Neural-network predictions for real and hypothetical materials.

## TiNi12Si3 (space group No. 123), (Si_Ni + Ni_Si) defect complex, charge: 0
ML-DFT (r2SCAN) results
energy to exchange two nearby atoms: 1.11 eV

## Fe65W4B7P24 glass (at.%)
ML-DFT (r2SCAN) results
remark: a learned potential made the glass; the modulus is about 15% above a fully relaxed glass's
Young's modulus: 156 GPa